Machine-learning estimates, not calculations

surrogate r2SCAN+rVV10 gives TiCoSb(110) on a SrBiO3(010) substrate a work of separation per unit area of 3.18 J/m^2.

surrogate r2SCAN+rVV10 predicts that NbP(101) on a NdB6(111) substrate has a work of separation per unit area of 1.97 J/m^2.

surrogate r2SCAN+rVV10 predicts that Fe(110) on a NbC(110) (rock salt type) substrate (remark: this method has passed no lab check, and failed one on pairs that react) has an interface separation energy of 4.53 J/m^2.

surrogate r2SCAN+rVV10 gives I41md NbAs(001) on P63/mmc Tc(0001) a work of separation per unit area of 4.84 J/m^2.